Rough figures, taken from calculations and perturbed at random.

Approximate r2SCAN meta-GGA predicts the charge-state transition level (−5/−6) referenced to the VBM for Ta incorporated on the Hf sublattice next to the H interstitial (Ta(Hf)–Hᵢ) in HfO₂ (Pca2₁) (remark: some electrons of Ta_Hf–H_i(-5) may be the host's own; some electrons of Ta_Hf–H_i(-6) may be the host's own; Ta_Hf–H_i(-6) may not be converged) to be 4.69 eV.
The approximate r2SCAN meta-GGA data give the charge-state transition level (0/−1) referenced to the VBM for Sc incorporated on the Al sublattice next to Si incorporated on the Al sublattice (ScAl–SiAl) in AlN as 4.54 eV.
In the approximate r2SCAN meta-GGA description of N on O's site next to a vacancy of O in monoclinic ZrO2 (P21/c) (remark: at or just beyond a band edge in HSE06), the charge-state transition level (−1/−2) referenced to the VBM is about 4.61 eV.
Q: What is the approximate r2SCAN meta-GGA charge-state transition level (+3/+2) referenced to the VBM for B on C's site next to interstitial C in 4H-SiC (P63mc) (remark: B_C–C_i(+3) has rearranged away from the named sites; B_C–C_i(+2) has rearranged away from the named sites)? A: about 0.6 eV.
Note that the approximate HSE06 hybrid DFT charge-state transition level (−1/−2) referenced to the VBM for Be at a substitutional site next to O at a substitutional site (BeC–OC) in C (Fd3̄m) is about 3.85 eV.
